Approximate values from a learned model for materials that may not exist (not first-principles results):

amorphous Zr0.9Al0.1O1.95 on Si3Ge; ML-r2SCAN with hybrid band edges (remark: a learned potential made the glass; this method failed a lab check); electron barrier 1.41 eV
amorphous Si0.8Sc0.2O1.38N0.35 on InGaAs2; ML-r2SCAN with hybrid band edges (remark: a learned potential made the glass; this method failed a lab check); electron barrier 3.87 eV
a-Y0.5La0.5O0.91N0.39/GaN; ML-r2SCAN with hybrid band edges (remark: a learned potential made the glass; this method failed a lab check); electron barrier 0.70 eV
a-Hf0.6Nd0.4O1.8/single-layer WS2; ML-r2SCAN with hybrid band edges (remark: a learned potential made the glass; this method failed a lab check; 4f levels left out); electron barrier 2.80 eV
a-LuNbO4/Si; ML-r2SCAN with hybrid band edges (remark: a learned potential made the glass; this method failed a lab check); electron barrier 0.61 eV
a-Y0.8Tb0.2O1.29N0.14/4H-SiC; ML-r2SCAN with hybrid band edges (remark: a learned potential made the glass; this method failed a lab check; 4f levels left out); electron barrier -0.11 eV
amorphous Sc2Hf2O7 on GaN; ML-r2SCAN with hybrid band edges (remark: a learned potential made the glass; this method failed a lab check); electron barrier 1.80 eV
a-Nb0.8Ni0.2O1.6N0.4/GaN; ML-r2SCAN with hybrid band edges (remark: a learned potential made the glass; this method failed a lab check); electron barrier 0.42 eV
a-Al2Zn2O5/Ge; ML-r2SCAN with hybrid band edges (remark: a learned potential made the glass; this method failed a lab check); electron barrier 1.40 eV
amorphous Be2Ta2O7 on 4H-SiC; ML-r2SCAN with hybrid band edges (remark: a learned potential made the glass; this method failed a lab check); electron barrier 0.54 eV
a-Si2Tb2O7/GaN; ML-r2SCAN with hybrid band edges (remark: a learned potential made the glass; this method failed a lab check; 4f levels left out); electron barrier 2.78 eV
a-Nb2Ti2O9/single-layer MoTe2; ML-r2SCAN with hybrid band edges (remark: a learned potential made the glass; this method failed a lab check); electron barrier -0.19 eV